The ML-estimated band gap E_g of BiFe2KS5 is on the order of 1.1 eV.

Hint: Rb0.85Cs0.15CuZrSe3 has an ML-estimated fundamental band gap of 0.91 electron volts.

The ML-estimated energy gap of RbEr2AsS6.86Se0.14 is 2.4 electron-volts (room temperature).

// Bi4Ge3Te12: ML-estimated forbidden gap is 0.13 electron volts

Ge0.59Sn0.41O2 (room temperature) — ML-estimated fundamental band gap: 4.04 eV

The ML-estimated bandgap of Bi4Se3O4 is generally given as 0.76 eV.

CsLaTiO4 exhibits an ML-estimated band gap of 4.50 eV.

The ML-estimated band-gap energy of AgCdYbTe3 equals 1.00 electron-volts.

We study Na2ZnSnS4, whose ML-estimated band gap is 2.02 electron-volts.

The ML-estimated fundamental band gap of BCu3F3O3 is close to 3.19 eV.

AgO6TeV shows an ML-estimated bandgap of around 2.18 eV.

The ML-estimated band gap of CsEu0.9Sr0.1AsS3 is 1.94 electron-volts (room temperature).

LiNb0.44Ta0.56O3's ML-estimated forbidden gap is 3.8 electron volts.

What's the ML-estimated band gap energy of Cu2Zn0.4Cd0.6SnS4? It's 1.4 eV.

props['In0.8Y1.2O3']['ML-estimated fundamental band gap'] = '4.1 eV'

TmNbO4 has an ML-estimated band gap that is 5.0 eV.